Properties predicted by machine learning for materials that may not exist (not simulated directly):

amorphous Si0.6Al0.3Y0.1O1.8 by an ML model of a learned potential → mass density 2.6 g/cm^3
amorphous Si23As7Se70 by an ML model of a learned potential → mass density 3.3 g/cm^3
amorphous Ta60Se40 oxide by an ML model of a learned potential → mass density 5.3 g/cm^3
amorphous As49Sc32Mg19 oxide by an ML model of a learned potential → mass density 3.7 g/cm^3
amorphous Ge0.17Si0.14S0.69 by an ML model of a learned potential → mass density 2.0 g/cm^3
amorphous La51Si30Y19 oxynitride with 31% N by an ML model of a learned potential → mass density 5.2 g/cm^3
amorphous Ga41Ta31Mg28 oxynitride with 40% N by an ML model of a learned potential → mass density 5.6 g/cm^3
amorphous Ge0.38As0.16Te0.19Se0.27 by an ML model of a learned potential → mass density 4.8 g/cm^3
amorphous Si0.15As0.22Sb0.23Te0.07S0.33 by an ML model of a learned potential → mass density 3.8 g/cm^3
Ge29.4Sc2.4Sr1.4Ti1O65.8 glass by an ML model of a learned potential → mass density 3.3 g/cm^3
amorphous Ge0.08As0.36Te0.5Se0.06 by an ML model of a learned potential → mass density 5.2 g/cm^3
amorphous Ge20Ga13Te67 by an ML model of a learned potential → mass density 5.3 g/cm^3
amorphous Ge0.21As0.14S0.65 by an ML model of a learned potential → mass density 2.6 g/cm^3
amorphous Ge0.16As0.13S0.71 by an ML model of a learned potential → mass density 2.5 g/cm^3
amorphous Mg0.37Al0.27Ta0.27Ge0.09O1.63 by an ML model of a learned potential → mass density 4.9 g/cm^3
amorphous Ga14Ge7S79 by an ML model of a learned potential → mass density 2.5 g/cm^3
amorphous Ga0.59Sc0.28Ta0.13O1.63 by an ML model of a learned potential → mass density 4.8 g/cm^3
amorphous Ge0.42As0.1Se0.48 by an ML model of a learned potential → mass density 4.6 g/cm^3
Si23.8Ta6Mg3.7O66.4 glass by an ML model of a learned potential → mass density 3.2 g/cm^3
amorphous As0.4Sb0.17S0.43 by an ML model of a learned potential → mass density 3.8 g/cm^3
amorphous Si51Al49 oxynitride with 39% N by an ML model of a learned potential → mass density 2.8 g/cm^3
amorphous silicon germanium oxynitride (Ge/(Si+Ge) = 0.03, N/(N+O) = 0.31) by an ML model of a learned potential → mass density 2.6 g/cm^3
amorphous Ge0.34Sb0.11Te0.43Se0.12 by an ML model of a learned potential → mass density 5.4 g/cm^3
amorphous Si51Sr36Al13 oxynitride with 21% N by an ML model of a learned potential → mass density 3.4 g/cm^3
amorphous Si0.27As0.14Sb0.11Te0.45S0.03 by an ML model of a learned potential → mass density 4.6 g/cm^3
amorphous silicon scandium oxynitride (Sc/(Si+Sc) = 0.44, N/(N+O) = 0.37) by an ML model of a learned potential → mass density 3.2 g/cm^3
amorphous As38Ga19Se35Te8 by an ML model of a learned potential → mass density 4.7 g/cm^3
amorphous silicon lanthanum yttrium oxynitride (La/(Si+La+Y) = 0.18, Y/(Si+La+Y) = 0.04, N/(N+O) = 0.09) by an ML model of a learned potential → mass density 3.2 g/cm^3
amorphous Ge0.06Si0.09Se0.85 by an ML model of a learned potential → mass density 3.8 g/cm^3
amorphous Ge0.1Si0.12Sb0.09Te0.69 by an ML model of a learned potential → mass density 5.1 g/cm^3
amorphous Si68Sr24Mg8 oxide by an ML model of a learned potential → mass density 2.9 g/cm^3
amorphous Al64Si17Mg12Ti7 oxide by an ML model of a learned potential → mass density 2.8 g/cm^3